Crystal & Space group & Method & Remark & Result \\
\hline
Zn₀.₇₅Cd₀.₂₅S₀.₀₆₂₅Te₀.₉₃₇₅/ZnTe heterojunction, strained to GaSb (110) & - & ML-HSE06+SOC & this method failed a lab check & valence band step from the second layer to the first layer 0.0 eV \\
Ti₃TeI₄Br₃ & P1, #1 & ML-r²SCAN+U+rVV10 & - & hole effective mass 4 m0 \\